# Properties predicted by machine learning (not calculations)

AgBi5S8 [F-43m] / ML-r2SCAN+rVV10 (remark: without LO-TO splitting) / ω_max(Γ): 311 cm⁻¹
BaGaFeAg [R-3m] / ML-r2SCAN (remark: without LO-TO splitting) / ω_max(Γ): 221 cm⁻¹
Zn2GeSiN4 [P2_1, #4] / ML-r2SCAN (remark: without LO-TO splitting) / ω_max(Γ): 867 cm⁻¹
ZnSnSiO5 [Pnnm, #58] / ML-r2SCAN (remark: without LO-TO splitting) / ω_max(Γ): 1042 cm⁻¹
Cu3ScO6 [Cmmm, #65] / ML-r2SCAN+U (remark: without LO-TO splitting) / ω_max(Γ): 687 cm⁻¹
K2Cd3Ge2S8 [Pbam] / ML-r2SCAN+rVV10 (remark: without LO-TO splitting) / ω_max(Γ): 422 cm⁻¹
Ba2ZnSi2O7 [P-421m] / ML-r2SCAN (remark: without LO-TO splitting) / ω_max(Γ): 991 cm⁻¹
BiMoO4Cl [C2/m] / ML-r2SCAN (remark: without LO-TO splitting) / ω_max(Γ): 946 cm⁻¹
TlLaSiSe4 [P2_1, #4] / ML-r2SCAN+rVV10 (remark: without LO-TO splitting) / ω_max(Γ): 449 cm⁻¹
F3O2 [C2/c, #15] / ML-r2SCAN+rVV10 (remark: without LO-TO splitting) / ω_max(Γ): 1459 cm⁻¹
Sn7Bi2Te8Se2 [Cmc2_1, #36] / ML-r2SCAN+rVV10 (remark: without LO-TO splitting) / ω_max(Γ): 156 cm⁻¹
Fe4TeSeO10 [P-1, #2] / ML-r2SCAN (remark: without LO-TO splitting) / ω_max(Γ): 772 cm⁻¹
GaVO4 [Cmmm] / ML-r2SCAN (remark: without LO-TO splitting) / ω_max(Γ): 824 cm⁻¹
Lu3Al3SbPO6 [Pmm2] / ML-r2SCAN (remark: without LO-TO splitting) / ω_max(Γ): 768 cm⁻¹
Sr3USc2P6 [C2/m, #12] / ML-r2SCAN (remark: without LO-TO splitting) / ω_max(Γ): 327 cm⁻¹
AgScV2Te4 [C222, #21] / ML-r2SCAN+rVV10 (remark: without LO-TO splitting) / ω_max(Γ): 248 cm⁻¹
LiAg7Al8S16 [I-4, #82] / ML-r2SCAN (remark: without LO-TO splitting) / ω_max(Γ): 468 cm⁻¹
BaTi2Ni4P4 [I4/mmm, #139] / ML-r2SCAN (remark: without LO-TO splitting) / ω_max(Γ): 409 cm⁻¹
MoPt7 [I4/mmm, #139] / ML-r2SCAN (remark: without LO-TO splitting) / ω_max(Γ): 215 cm⁻¹
HfPdSn [F-43m, #216] / ML-r2SCAN+rVV10 (remark: without LO-TO splitting) / ω_max(Γ): 187 cm⁻¹
Sr6W2S9O3 [P6_3cm, #185] / ML-r2SCANh (remark: without LO-TO splitting) / ω_max(Γ): 853 cm⁻¹
Cs3Al2H9 [P-31m, #162] / ML-r2SCAN (remark: without LO-TO splitting) / ω_max(Γ): 1670 cm⁻¹
Na5LiB6O12 [C2, #5] / ML-r2SCAN (remark: without LO-TO splitting) / ω_max(Γ): 1529 cm⁻¹
Ca3Mn17Si3B3 [P1, #1] / ML-r2SCAN (remark: without LO-TO splitting) / ω_max(Γ): 542 cm⁻¹
Y2Mn2O5 [Cmcm] / ML-r2SCAN+U (remark: without LO-TO splitting) / ω_max(Γ): 600 cm⁻¹
GaAl2P3 [Cc] / ML-r2SCAN (remark: without LO-TO splitting) / ω_max(Γ): 448 cm⁻¹
Fe6WO12 [R-3] / ML-HSE06 (remark: without LO-TO splitting) / ω_max(Γ): 835 cm⁻¹
Sn5Ge35Se28S8O4 [P2, #3] / ML-r2SCAN+rVV10 (remark: without LO-TO splitting) / ω_max(Γ): 519 cm⁻¹
In7AlP8 [F-43m] / ML-r2SCAN+rVV10 (remark: without LO-TO splitting) / ω_max(Γ): 385 cm⁻¹
BaY2O4 [Pnma, #62] / ML-r2SCAN (remark: without LO-TO splitting) / ω_max(Γ): 579 cm⁻¹
Mn2CrS6 [C2/m, #12] / ML-r2SCAN+rVV10 (remark: without LO-TO splitting) / ω_max(Γ): 368 cm⁻¹
MgBe2Te3 [Cc, #9] / ML-r2SCAN (remark: without LO-TO splitting) / ω_max(Γ): 461 cm⁻¹